Machine-learning estimates, not calculations

Formula  Space group  System  Theory  Result
4H-SiC  P63mc  Ga on Si's site next to interstitial Cl  ML-estimated HSE06  binding energy (positive if they attract) (Ga_Si(-1) + Cl_i(+1) → Ga_Si–Cl_i(0)) 0.83 eV
monoclinic HfO2  P2_1/c  Cu_i–P_Hf center  ML-estimated HSE06  binding energy (positive if they attract) (P_Hf(-1) + Cu_i(-1) → P_Hf–Cu_i(-2)) 2.1 eV